Machine-learning estimates, not calculations

Compound & Functional & Remark & Ideal work of separation [J/m²] \\
\hline
film of Au(100) (Fm3̄m) on BaSnF₆(112̄0) (R3̄) & ML-estimated r2SCAN+rVV10 & this method failed a lab check: work of separation & 0.38 \\
Pna21 CdP2(100) on Fm-3m LiCl(100) & ML-estimated r2SCAN+rVV10 & - & 0.32 \\
In(101)/AlN(11$\bar{2}$0) interface & ML-estimated r2SCAN+rVV10 & this method failed its lab check & 1.1 \\
MoSe$_2$(0001)/AgLaOS(001) & ML-estimated r2SCAN+rVV10 & - & 0.69 \\
CaIr$_2$P$_2$(10$\bar{1}$0)/CaAgAs(10$\bar{1}$0) & ML-estimated r2SCAN+rVV10 & - & 1.89 \\
NiAs(10$\bar{1}$0)/HgPo(110) & ML-estimated r2SCAN+rVV10 & - & 1.11 \\
ErMg(110)/SrH$_2$(100) & ML-estimated r2SCAN+rVV10 & this method failed a lab check: work of separation & 1.24 \\
Bi$_4$Se$_3$(0001)/WS$_2$(0001) & ML-estimated r2SCAN+rVV10 & this method failed a lab check: work of separation & 0.33 \\
Sr$_3$BiN(110)/ZnAs(100) & ML-estimated r2SCAN+rVV10 & - & 1 \\
Pm-3m BaSnO3(110) on Cmc21 ZrGeTe4(010) & ML-estimated r2SCAN+rVV10 & - & 0.46 \\
hexagonal Co(10$\bar{1}$0)/PbCl$_2$(001) & ML-estimated r2SCAN+rVV10 & this method failed a lab check: work of separation & 1.11 \\
Cmmm Ta5B6(010) on P42/mnm GeO2(100) & ML-estimated r2SCAN+rVV10 & this method failed a lab check: work of separation & 1.99 \\